Surrogate-model predictions for possibly hypothetical materials:

Al12Bi4O17Se6 (P2_1/c); ML-r²SCAN + spin-orbit coupling; r2SCAN band gap with spin-orbit coupling: 1.2 eV
CaO2Sn (P4/nmm); ML-r²SCAN + spin-orbit coupling; r2SCAN band gap with spin-orbit coupling: 0.4 eV
HgAlCl4 (P-1); ML-r²SCAN + spin-orbit coupling; r2SCAN band gap with spin-orbit coupling: 3.2 eV
CuNa2PuTe2 (Ibam); ML-r²SCAN + spin-orbit coupling; r2SCAN band gap with spin-orbit coupling: 0.3 eV